# ML estimates

crystal & symmetry & theory & result \\
\hline
SmBi2O4Cl & P4/mmm & ML-r2SCAN & valence-band hole effective mass 1.15 m_e \\
K3 Pa1 S3 Sn2 Te27 Zn24 & C2/m & ML-r2SCAN+rVV10 & valence-band hole effective mass 1.41 m_e \\
Ga1 Li2 N1 O3 Si1 & Ama2 & an ML model of a calculation of effective masses (r2SCAN on HSE06's structure, without spin-orbit coupling) & average effective mass of holes 3.6 m_e \\
Ni1 O6 W1 Zn2 & P21/c & ML-r2SCAN+U & valence-band hole effective mass 3.7 m_e \\